Surrogate-model predictions

Task: estimate the surrogate r2SCAN result for vacancy-mediated nickel diffusion in GaN in P63mc (wurtzite, on Ga's site, paired with a vacancy of Ga, charge -2).
Answer: migration barrier 2.26 eV

Q: What does surrogate r2SCAN give for Mn(i)(+3) in zinc-blende InP?
A: The hopping barrier for long-range diffusion is 1.21 eV.

Task: estimate the estimated r2SCAN result for the +6 state of Se on interstitial sites in HfO2 (polar orthorhombic).
Answer: hopping barrier for long-range diffusion 2.57 eV

Q: What does surrogate r2SCAN give for Y hopping via vacancies in CdTe in F-43m (zinc-blende, on Cd's site, paired with a vacancy of Cd, charge -1)?
A: The migration barrier is 1.25 eV.

Task: estimate the surrogate r2SCAN result for the +2 state of Se(i) in garnet Y3Al5O12.
Answer: long-range migration barrier 1.27 eV

Q: What does ML-r2SCAN give for vacancy-mediated Cr_N (V_N partner) in TaN (WC-type)?
A: The migration barrier is 4.74 eV.

Task: estimate the ML-predicted r2SCAN result for Co_i in the +3 charge state in zinc-blende GaSb.
Answer: activation energy for migration 0.84 eV

Task: estimate the estimated r2SCAN result for Zr_int in the +1 charge state in BAs in F-43m (zinc-blende).
Answer: rate-limiting migration barrier 2.99 eV

Q: What does ML-predicted r2SCAN give for the +2 state of interstitial Mo in bixbyite Sc2O3?
A: The diffusion barrier is 1.83 eV.

Task: estimate the estimated HSE06 result for Nb interstitial carrying total charge +3 in bixbyite Y2O3.
Answer: kinetic barrier to long-range diffusion 2.07 eV

Q: What does surrogate r2SCAN give for Zr_int, q = +2 in LiTaO3 in R3c (rhombohedral)?
A: The activation energy for migration is 2.27 eV.

Q: What does ML-r2SCAN give for Mo migration by the interstitial mechanism in SiC in P63mc (4H, charge +2)?
A: The migration barrier is 3.05 eV.

Task: estimate the estimated r2SCAN result for mobile interstitial Cr with charge 0 in germanium.
Answer: kinetic barrier to long-range diffusion 0.59 eV

Task: estimate the ML-HSE06 result for K on interstitial sites carrying total charge +1 in CaF2 in Fm-3m (fluorite-type).
Answer: migration barrier 1.98 eV

Task: estimate the estimated HSE06 result for the +4 state of interstitially diffusing W in Ga2O3 in C2/m (β-phase).
Answer: migration barrier 1.56 eV

Q: What does estimated HSE06 give for La migration by the interstitial mechanism in BN in P63/mmc (hexagonal, charge +3)?
A: The migration energy is 0.84 eV.

Task: estimate the ML-predicted r2SCAN result for interstitially diffusing B [0] in AlAs (zinc-blende).
Answer: migration barrier 0.77 eV

Task: estimate the ML-estimated r2SCAN result for mobile interstitial S in the 0 charge state in WSe2 in P63/mmc (bulk 2H).
Answer: long-range migration barrier 1.04 eV

Q: What does ML-r2SCAN give for substitutional Cl on the N sublattice diffusing with a N vacancy, q = +3 in AlN (wurtzite)?
A: The migration energy is 4.65 eV.

Q: What does ML-predicted r2SCAN give for Al_Zr–V_Zr pair in charge state -5 in ZrO2 (monoclinic)?
A: The diffusion barrier is 2.57 eV.

Task: estimate the ML-DFT-r2SCAN result for interstitial vanadium diffusion in Al1 La1 O3 in R-3c, #167 (rhombohedral, q=+5).
Answer: migration barrier 2.46 eV

Q: What does ML-predicted HSE06 give for interstitial Cr in charge state +2 in MgO in Fm-3m (rock-salt)?
A: The activation energy for migration is 0.74 eV.

Task: estimate the ML-r2SCAN result for the C_Ti-V_Ti pair in TiSi2 (C54).
Answer: kinetic barrier to long-range diffusion 4.11 eV

Q: What does surrogate r2SCAN give for diffusing Sr interstitials with charge +2 in SiGe, ordered as zinc blende (the real alloy is random)?
A: The migration enthalpy is 1.71 eV.

Task: estimate the estimated r2SCAN result for vacancy-mediated Ti diffusion in ZnSe in F-43m (zinc-blende, on Zn's site, paired with a vacancy of Zn, charge 0).
Answer: migration enthalpy 1.5 eV

Task: estimate the ML-estimated HSE06 result for Hf migration by the interstitial mechanism in Cu2O in Pn-3m (cuprite, charge +4).
Answer: migration energy 1.19 eV

Q: What does ML-r2SCAN give for vacancy-mediated chlorine diffusion in TiC in Fm-3m (rock-salt, on C's site, paired with a vacancy of C)?
A: The energy barrier for diffusion (excluding formation) is 4.19 eV.

Q: What does ML-estimated r2SCAN give for Mn(i) in the +1 charge state in GeO2 in P3121 (α-quartz)?
A: The diffusion barrier is 0.38 eV.

Task: estimate the ML-predicted HSE06 result for the +3 state of Ga atom at an interstitial site in In2O3 in Ia-3 (bixbyite).
Answer: hopping barrier for long-range diffusion 1.04 eV

Task: estimate the ML-estimated r2SCAN result for the +2 state of Ru atom at an interstitial site in Al2O3 in C2/m (θ-phase).
Answer: migration energy 1.38 eV

Task: estimate the surrogate HSE06 result for Ar migration by the interstitial mechanism in HfZrO4 in Pc (ordered ferroelectric, charge 0).
Answer: migration barrier 1.43 eV

Task: estimate the ML-estimated r2SCAN result for N_int with charge +5 in SrTiO3 in I4/mcm (tetragonal).
Answer: migration barrier 1.35 eV